Estimated by a model fitted to DFT

α-quartz SiO2, extra Na atom between lattice sites next to Li occupying one Si site by ML-predicted HSE06 → pair binding energy at total charge -2 3.53 eV